Surrogate-model predictions

Q: What does ML-r²SCAN+rVV10 give for P63/m Nb3Te4(10-10) on Im-3m Li(100)?
A: The work per unit area to separate the interface into two free surfaces is 1.41 J/m².

Task: estimate the ML-r²SCAN+rVV10 result for a Ba3As2O8 (01-12) [R-3m]/LaFeO3 (100) [Pnma] stack.
Answer: work per unit area to separate the interface into two free surfaces 1.36 J/m²

Task: estimate the ML-r²SCAN+rVV10 result for a NbPd3 (101) [I4/mmm]/Li2Te (111) [Fm-3m] stack (remark: this method failed a lab check: work of separation).
Answer: work per unit area to separate the interface into two free surfaces 1.29 J/m²

Task: estimate the ML-r²SCAN+rVV10 result for Fm-3m Pd(111) on Fm-3m Rb2Se(111) (remark: this method failed a lab check: work of separation).
Answer: work per unit area to separate the interface into two free surfaces 0.93 J/m²

Q: What does ML-r²SCAN+rVV10 give for a Pd (111) [Fm-3m]/BaCu2O2 (001) [I41/amd] stack (remark: this method failed a lab check: work of separation)?
A: The work per unit area to separate the interface into two free surfaces is 1.48 J/m².

Q: What does ML-r²SCAN+rVV10 give for an Er2O2Se (0001) [P-3m1]/CdZnTe2 (001) [P-4m2] [zincblende (100)] stack?
A: The work per unit area to separate the interface into two free surfaces is 0.42 J/m².

Q: What does ML-r²SCAN+rVV10 give for an Ag2SiS3 (001) [P21/c]/Ba2ZnAs2 (010) [Ibam] stack?
A: The work per unit area to separate the interface into two free surfaces is 0.9 J/m².

Q: What does ML-r²SCAN+rVV10 give for a RuO2 (110) [P42/mnm]/TaN (11-20) [P-62m] stack?
A: The work per unit area to separate the interface into two free surfaces is 1.41 J/m².

Q: What does ML-r²SCAN+rVV10 give for a Rh (111) [Fm-3m]/CaAg (001) [Cmcm] stack?
A: The work per unit area to separate the interface into two free surfaces is 2.82 J/m².

Task: estimate the ML-r²SCAN+rVV10 result for P63/mmc Be(0001) on I4/mcm Ta2B(001).
Answer: work per unit area to separate the interface into two free surfaces 4.27 J/m²

Task: estimate the ML-r²SCAN+rVV10 result for the Ni (001)/N-terminated Ti3AlN (001) interface (remark: this method has passed no lab check, and failed one on pairs that react).
Answer: reversible work per unit area to separate the interface into two free surfaces 4.01 J/m²

Q: What does ML-r²SCAN+rVV10 give for an In6WO12 (12-3-1) [R-3]/Ar (111) [Fm-3m] stack?
A: The work per unit area to separate the interface into two free surfaces is 0.18 J/m².

Q: What does ML-r²SCAN+rVV10 give for a TmMg (100) [Pm-3m]/ZnSiO3 (110) [C2/c] stack (remark: this method failed a lab check: work of separation)?
A: The work per unit area to separate the interface into two free surfaces is 2.79 J/m².

Task: estimate the ML-r²SCAN+rVV10 result for Pm-3n V3Si(110) on Cmcm Pd3S(110).
Answer: work per unit area to separate the interface into two free surfaces 5.06 J/m²

Q: What does ML-r²SCAN+rVV10 give for P-3m1 Ta2C(0001) on Pm-3n W(111)?
A: The work per unit area to separate the interface into two free surfaces is 5.67 J/m².

Task: estimate the ML-r²SCAN+rVV10 result for an Ir (100) [Fm-3m]/BP (110) [F-43m] stack (remark: this method failed a lab check: work of separation).
Answer: work per unit area to separate the interface into two free surfaces 4.73 J/m²

Task: estimate the ML-r²SCAN+rVV10 result for a Ni2In3 (01-11) [P-3m1]/Cs2Se3 (110) [Cmc21] stack (remark: this method failed a lab check: work of separation).
Answer: work per unit area to separate the interface into two free surfaces 0.61 J/m²

Q: What does ML-r²SCAN+rVV10 give for a HfC (100) [Fm-3m]/CdUO4 (010) [Cmmm] stack (remark: this method failed a lab check: work of separation)?
A: The work per unit area to separate the interface into two free surfaces is 1.2 J/m².

Task: estimate the ML-r²SCAN+rVV10 result for an AlB2 (10-11) [P6/mmm]/CsBr (110) [Pm-3m] stack (remark: this method failed a lab check: work of separation).
Answer: work per unit area to separate the interface into two free surfaces 0.37 J/m²

Task: estimate the ML-r²SCAN+rVV10 result for a LaCuO3 (01-12) [R-3c]/SrPd2 (100) [Fd-3m] stack.
Answer: work per unit area to separate the interface into two free surfaces 3.62 J/m²

Task: estimate the ML-r²SCAN+rVV10 result for a Fe3Al (100) [Fm-3m]/MoSi2 (101) [I4/mmm] stack.
Answer: work per unit area to separate the interface into two free surfaces 4.21 J/m²

Task: estimate the ML-r²SCAN+rVV10 result for a Mo3Si (100) [Pm-3n]/NiB (010) [Cmcm] stack.
Answer: work per unit area to separate the interface into two free surfaces 3.68 J/m²

Task: estimate the ML-r²SCAN+rVV10 result for Fd-3m YRh2(111) on Pm-3m RbCaF3(100) (remark: this method failed a lab check: work of separation).
Answer: work per unit area to separate the interface into two free surfaces 1.26 J/m²

Task: estimate the ML-r²SCAN+rVV10 result for Fm-3m TaC(100) on P63/mmc Tc(10-11).
Answer: work per unit area to separate the interface into two free surfaces 3.95 J/m²

Task: estimate the ML-r²SCAN+rVV10 result for a Cd (0001) [P63/mmc]/Ca2Ge (011) [Pnma] stack (remark: this method failed a lab check: work of separation).
Answer: work per unit area to separate the interface into two free surfaces 1.14 J/m²

Q: What does ML-r²SCAN+rVV10 give for a ScAl3 (100) [Pm-3m]/HoAs (100) [Fm-3m] stack?
A: The work per unit area to separate the interface into two free surfaces is 1.76 J/m².

Task: estimate the ML-r²SCAN+rVV10 result for a Nb2GaC (0001) [P63/mmc]/IrSi (010) [Pnma] stack.
Answer: work per unit area to separate the interface into two free surfaces 5.05 J/m²

Q: What does ML-r²SCAN+rVV10 give for Pm-3m ScAl3(100) on Fm-3m PrH2(111)?
A: The work per unit area to separate the interface into two free surfaces is 1.48 J/m².

Task: estimate the ML-r²SCAN+rVV10 result for a CaAg (010) [Cmcm]/YB2 (11-20) [P6/mmm] stack.
Answer: work per unit area to separate the interface into two free surfaces 1.6 J/m²

Task: estimate the ML-r²SCAN+rVV10 result for a Ga2Te5 (121) [I4/m]/Cu2CdGeSe4 (001) [I-42m] stack.
Answer: work per unit area to separate the interface into two free surfaces 0.37 J/m²

Task: estimate the ML-r²SCAN+rVV10 result for Pm-3m TmIn3(111) on Fm-3m CoSi2(111).
Answer: work per unit area to separate the interface into two free surfaces 2.35 J/m²

Task: estimate the ML-r²SCAN+rVV10 result for a V2AlC (0001) [P63/mmc]/RuAl2 (111) [Fddd] stack (remark: this method failed a lab check: work of separation).
Answer: work per unit area to separate the interface into two free surfaces 3.63 J/m²